Surrogate-model predictions

According to ML-estimated HSE, the Au-Au pair (AuSi–AuSi) in diamond cubic silicon has a binding energy (positive if they attract) (Au_Si(-1) + Au_Si(-1) → Au_Si–Au_Si(-2)) of 1.27 eV. According to surrogate HSE, the F-N pair (FC–NC) in diamond (carbon) has a binding energy (positive if they attract) (between neutral defects) of 4.98 eV. At the estimated HSE level, the Ag-Al pair (AgHf–AlHf) in hafnia (HfO2) [Pca21] shows a binding energy (positive if they attract) (Ag_Hf(-2) + Al_Hf(-1) → Ag_Hf–Al_Hf(-3)) of 0.27 eV. At the estimated HSE level, a gallium divacancy (VGa–VGa) in wurtzite gallium(III) nitride [P63mc] shows a binding energy (positive if they attract) (v_Ga(-1) + v_Ga(0) → v_Ga–v_Ga(-1)) of 1.04 eV.